# ML estimates for materials that may not exist

formula; space group; method; widest phonon gap [cm-1]
iron technetium tantalum oxide (FeTcTaO₆); #163; ML-r2SCAN; 37
CuPTe3; P42/mnm; ML-r2SCAN; 68
Al4CuSb3PbO13; R32; ML-r2SCAN; 75
ZnGe; P213; ML-r2SCAN; 5
lithium cesium oxide (LiCs₃O₂); #72; ML-r2SCAN; 32
InRh3P2; Imma; ML-r2SCAN; 42
FeSi₃O₈; #8; ML-r²SCAN+U; 118
YRh2Si2; I4/mmm; ML-r2SCAN; 101
manganese arsenide (Mn₃As); #63; ML-r2SCAN; 0
potassium lithium oxide (KLiO); #62; ML-r²SCAN+rVV10; 28
gallium barium oxide (Ga₂BaO₄); #40; ML-r2SCAN; 83
AlPa₂NaK₄As₆; #72; ML-r2SCAN; 30
zirconium beryllium zinc nitride (Zr₉Be₂ZnN₃); #123; ML-r2SCAN; 142
TbNO₄; #141; ML-r2SCAN; 410
Be2WN3; P-1; ML-r2SCAN; 3
lanthanum tungsten nitride; #15; ML-r2SCAN; 186
PtZnS; Pca21; ML-r2SCAN; 70
VPO₂S₂; #12; ML-r²SCAN+rVV10; 204
zinc orthovanadate; #8; ML-r2SCAN; 169
Ge₃SSe₂; #156; ML-r²SCAN+rVV10; 14
rubidium tantalum nitride (RbTaN₂); #227; ML-r2SCAN; 264
Mg2Sb2Se6; R-3; ML-r²SCAN+rVV10; 12
lanthanum copper indium sulfide (La₂CuInS₅); #36; ML-r²SCAN+rVV10; 5
K6NiS4; P63mc; ML-r2SCAN; 21
iron zirconium oxide (Fe₃ZrO₈); #25; ML-r2SCAN; 3
Cd2TeS; Ima2; ML-r²SCAN+rVV10; 50
CdNiO3; Pm-3m; ML-r²SCAN+U; 67
TmRbSiS₄; #19; ML-r²SCAN+rVV10; 115
Sr₂BaGe₃O₉; #2; ML-r2SCAN; 118
rubidium yttrium sulfide (RbYS₂); #166; ML-r²SCAN+rVV10; 14
trirutile manganese antimonate; -; ML-r²SCAN+U; 61
thulium chromium indium oxide (Tm₇Cr₁₂InO₄₈); #70; ML-r2SCAN; 317